| Formula | Method | Remark | Density [g/cm³] |
|---|---|---|---|
| amorphous 23.5Al₂O₃–34.6TiO₂–32.1SiO₂–9.9GeO₂ (mol%) | ML-r²SCAN+rVV10 | a learned potential made the glass | 3.13 |